Estimated by a model fitted to DFT

1. tetragonal SrTiO3, Re_int(+1): ML-estimated r2SCAN hopping barrier for long-range diffusion 2.41 eV
2. 3C-SiC, complex of a Co_C substitution and substitutional P on the C sublattice: ML-predicted HSE06 (remark: shallow levels aren't counted) +1/0 level relative to the VBM 1.35 eV